# Values estimated by a neural network for possibly hypothetical materials

Calculations on melt-quenched amorphous Fe–Co–Y–B (45 at.% Fe, 36 at.% Co, 4 at.% Y and 15 at.% B) with ML-r²SCAN (remark: a learned potential made the glass) yield a formation energy of 0.02 eV/atom.